| Compound | Symmetry | System | Functional | Remark | Result |
|---|---|---|---|---|---|
| tetragonal ordered Cd₀.₅Mg₀.₅SiP₂ | #82 | Hᵢ | an ML model of the study of a defect (r2SCAN, against HSE06's band edges) | further charges may be stable | defect formation energy (DFE) with EF at the center of the band gap, under defect-favoring growth conditions 1.38 eV |
| monoclinic BeGeN₂ | #14 | Fᵢ | an ML model of the study of a defect (r2SCAN, against HSE06's band edges) | further charges may be stable | defect formation energy (DFE) with EF at the center of the band gap, under defect-favoring growth conditions 4.57 eV |
| monoclinic ordered ZnSnSb₁.₅P₀.₅ | #5 | vanadium-on-Sn substitution | an ML model of the study of a defect (r2SCAN+rVV10, against HSE06's band edges) | further charges may be stable | defect formation energy (DFE) with EF at the center of the band gap, under defect-favoring growth conditions 1.57 eV |
| cubic Ge | #227 | Alᵢ | an ML model of the study of a defect (r2SCAN, against HSE06's band edges) | further charges may be stable | defect formation energy (DFE) with EF at the center of the band gap, under defect-favoring growth conditions 3.16 eV |
| Sr2Nb2O7 | Cmc21 | S on O's site, in the growth that favours it most | ML-r2SCAN with HSE06 band edges | further charges may be stable | energy of defect formation with the Fermi level at the gap centre 1.22 eV |
| hexagonal InAs | #186 | C_As | an ML model of the study of a defect (r2SCAN, against HSE06's band edges) | further charges may be stable | defect formation energy (DFE) with EF at the center of the band gap, under defect-favoring growth conditions 2.64 eV |
| monoclinic SiSeS | #14 | N_Se | an ML model of the study of a defect (r2SCAN+rVV10, against HSE06's band edges) | further charges may be stable | defect formation energy (DFE) with EF at the center of the band gap, under defect-favoring growth conditions 1.89 eV |
| orthorhombic SnB₅O₇F₃ | #36 | Br_Sn, in the growth that favours it most | ML-r2SCAN with HSE06 band edges | further charges may be stable | energy of defect formation with the Fermi level at the gap centre 2.42 eV |
| rhombohedral ordered CdTe₀.₇₅Se₀.₂₅ | #160 | Pb_Cd, in the growth that favours it most | ML-r2SCAN+rVV10 with HSE06 band edges | further charges may be stable | energy of defect formation with the Fermi level at the gap centre 0.46 eV |
| monoclinic Bi₂O₃ | #14 | Ge_Bi, in the growth that favours it most | ML-r2SCAN with HSE06 band edges | further charges may be stable | energy of defect formation with the Fermi level at the gap centre 1.54 eV |
| monoclinic Ag₂Ga₂Se₃O | #5 | Sn_Ga | an ML model of the study of a defect (r2SCAN, against HSE06's band edges) | further charges may be stable | defect formation energy (DFE) with EF at the center of the band gap, under defect-favoring growth conditions 0.67 eV |
| Cl1 In1 S4 Sb2 | C2/m | Dy on the In site, under the most favorable growth conditions for the defect | ML-r2SCAN+rVV10 with HSE06 band edges | further charges may be stable | energy of defect formation with the Fermi level at the gap centre 0.62 eV |
| Cu2Ga2Te3S | C2 | As on S's site, in the growth that favours it most | ML-r2SCAN+rVV10 with HSE06 band edges | further charges may be stable | energy of defect formation with the Fermi level at the gap centre 0.12 eV |
| trigonal ordered MgTe₀.₅Se₀.₅ | #156 | Sb_Mg, in the growth that favours it most | ML-r2SCAN+rVV10 with HSE06 band edges | further charges may be stable | energy of defect formation with the Fermi level at the gap centre 1.41 eV |
| tetragonal ordered CdSn₀.₅Si₀.₅P₂ | #82 | Sn_Cd, in the growth that favours it most | ML-r2SCAN with HSE06 band edges | further charges may be stable | energy of defect formation with the Fermi level at the gap centre 0.80 eV |
| Bi12TiO20 | I23 | interstitial S, in the growth that favours it most | ML-r2SCAN with HSE06 band edges | further charges may be stable | energy of defect formation with the Fermi level at the gap centre 2.20 eV |